# A fitted model's guesses for real and hypothetical materials (not calculations)

[ML-HSE06+SOC] InP0.4375As0.5625/In0.25Al0.3125Ga0.4375As heterojunction, pseudomorphic on GaAs(001): predicted first layer's gap = 0.78 eV
[ML-r²SCAN+U] triclinic BiMn(BO3)2 (#2): zero point energy = 93 meV/atom
[ML-r2SCAN] Ca2YTaO6 (P21/c): isochoric specific heat at 298 K = 0.448 J/(g K)
[ML-r2SCAN] YMgPd5Si2 (P4/mmm): resistivity times mean free path along best axis = 17.1 ×10⁻¹⁶ Ω m²
[ML-r2SCAN] hexagonal BaSnGe3O9 (#188): largest longitudinal g = 9 mV m/N
[ML-r2SCAN] tetragonal Pd5Ta4 (#139): cohesive energy with spin-orbit coupling = 5.98 eV/atom
[ML-r²SCAN+rVV10] amorphous Ge36Ta31La24Zn9 oxide (remark: a learned potential made the glass): mean coordination of the cations = 5.53
[ML-r2SCAN] Hf2ThFN (P4/mmm): reflectance (650 nm) = 56.0 %
[ML-r²SCAN with independent particles and HSE06's gap] rhombohedral La2O3 (#167): Abbe number = 36.9
[ML-r2SCAN] monoclinic I8Au2Al (#12): interband ε2 (0.75 eV) = 2.77
[ML-r2SCAN] trigonal LaMg5Zn (#143): elastic constant (C44) = 24.8 GPa
[ML-r2SCAN] orthorhombic ScRuSn2 (#63): mean interband ε2 from 800 to 2500 nm = 23.7